* tetragonal Sb(CrO4)F3 (No. 95): ML-r2SCAN+rVV10 shear modulus G 20.3 GPa
* cubic AlGaPt3C2 (111) surface (No. 225): ML-r2SCAN meta-GGA vacuum work function 5.01 eV
* W3SiN5 (C2/m), neutral Si vacancy, Si-rich: ML-r2SCAN meta-GGA E_f 1.37 eV
* rhombohedral KTmO2 (No. 166), Zr(Tm): ML-DD-RSH-CAM (remark: further charges may be stable; 4f levels left out) E(+1/0) - E_VBM 6.45 eV
* cubic TiPd4Zn3 (No. 229): ML-r2SCAN meta-GGA estimated bandgap 0.00 eV
* orthorhombic SrYCuS3 (No. 62): ML-DD-r2SCANH with spin-orbit coupling estimated bandgap 2.50 eV
* PtNi on an amorphous ZrO2 substrate: ML-r2SCAN meta-GGA (remark: a learned potential made the glass; this method failed a lab check) metal gate effective work function 4.83 eV
* WBi2O6 (R3m), at 300 K: ML-r2SCAN meta-GGA lattice contribution to thermal conductivity in the isotopically pure limit 1.80 W/mK
* orthorhombic NaIO3 (sodium iodate) (No. 65): ML-r2SCAN meta-GGA ε_inf 3.15
* Ti3Ta on an amorphous SiO2 substrate: ML-r2SCAN meta-GGA (remark: a learned potential made the glass; this method failed a lab check) metal gate effective work function 3.81 eV
* monoclinic RbVBP2O8(OH) (No. 14): ML-r2SCAN+U effective mass of electrons 12.8 mₑ
* amorphous Hf84Si16 oxynitride with 18% N: ML-r2SCAN with HSE06's shift (remark: a learned potential made the glass; this method failed a lab check) estimated Tauc-plot optical bandgap 4.22 eV